Surrogate-model predictions for materials that may not exist.

When aluminum incorporated on the scandium sublattice in Ga3 N4 Sc1 (Cm) is calculated with ML-r2SCAN with HSE06 band edges (remark: further charges may be stable), the (−1/0) CTL above the VBM is 3.77 eV.